According to ML-r2SCAN, Ag10Te [P4/nmm] has a transverse acoustic velocity of 1.49 km s⁻¹.
According to ML-r2SCAN, BPtAl4 [Cmcm] has a transverse acoustic velocity of 3.55 km s⁻¹.
According to ML-r2SCAN, TmPdTe [Pmn2_1] has a transverse acoustic velocity of 1.71 km s⁻¹.
According to ML-r2SCAN, La8FeSi9C42 [R-3m] has a transverse acoustic velocity of 4.35 km s⁻¹.
At the ML-r2SCAN level, Mo6LuSe8 Chevrel phase shows a transverse acoustic velocity of 2.19 km s⁻¹.
At the ML-r2SCAN+U level, PuEu4TeO10 [P2_1/c] shows a transverse acoustic velocity of 2.64 km s⁻¹.
At the ML-r2SCAN+rVV10 level, Se14H18MgO6 [P2_1/c] shows a transverse acoustic velocity of 1.69 km s⁻¹.
At the ML-r2SCAN level, Cu2Cr4Al3Sc2Mg2 [C2/m] shows a transverse acoustic velocity of 3.59 km s⁻¹.
According to ML-r2SCAN, AlCoMo2 [Pmm2] has a transverse acoustic velocity of 3.58 km s⁻¹.
According to ML-r2SCAN, TeMoSe2O2 [Cc] has a transverse acoustic velocity of 1.77 km s⁻¹.
According to ML-r2SCAN, CuCdSe2 [Cm] has a transverse acoustic velocity of 1.49 km s⁻¹.
According to ML-r2SCAN, Al24MnCr [C2/m] has a transverse acoustic velocity of 4.49 km s⁻¹.
At the ML-r2SCAN level, Mn5Gd [P6/mmm] shows a transverse acoustic velocity of 2.70 km s⁻¹.
At the ML-r2SCAN level, Ce4TiGe8Pt2Rh10 [I-4] shows a transverse acoustic velocity of 2.41 km s⁻¹.
At the ML-r2SCAN+rVV10 level, B26H46Si2 [P-1] shows a transverse acoustic velocity of 1.91 km s⁻¹.
At the ML-r2SCAN level, PtMg3Sc2 [P4/mmm] shows a transverse acoustic velocity of 2.58 km s⁻¹.
At the ML-r2SCAN+U level, Na3Cr2ZrO9 [C2] shows a transverse acoustic velocity of 2.87 km s⁻¹.
According to ML-r2SCAN, ScInF6 [Fm-3m] has a transverse acoustic velocity of 3.46 km s⁻¹.
According to ML-r2SCAN, CaYCd2In6Hg2 [R3m] has a transverse acoustic velocity of 1.40 km s⁻¹.
According to ML-r2SCAN, Sr2CuIn2 [C2/m] has a transverse acoustic velocity of 1.80 km s⁻¹.
At the ML-r2SCAN level, Ti4Mn [I4/m] shows a transverse acoustic velocity of 2.93 km s⁻¹.
According to ML-r2SCAN, Ba3Cu2AgBi6Se15 [Pna21] has a transverse acoustic velocity of 1.66 km s⁻¹.
According to ML-r2SCAN, Y2Ir3O8 [C2/m] has a transverse acoustic velocity of 2.53 km s⁻¹.
According to ML-r2SCAN, Ba2La9Zn6In [C2/m] has a transverse acoustic velocity of 1.74 km s⁻¹.